Estimates for ideal, clean interfaces

surrogate r2SCAN+rVV10 predicts that trigonal AgScSe2(0001) covered by fcc Rh(110) (remark: this method failed a lab check: work of separation) has a W_sep of 1.96 J/m^2.

surrogate r2SCAN+rVV10 gives P63/mmc Be(0001) on Pm-3m ScPd3(110) a W_sep of 3.76 J/m^2.